Rough figures, taken from calculations and perturbed at random

Q: What does approximate HSE06 give for magnesium in place of one boron atom next to oxygen replacing a nitrogen atom in c-BN (remark: at or just beyond a band edge in HSE06)?
A: The ε(0/-2) above the valence band maximum is 6 eV.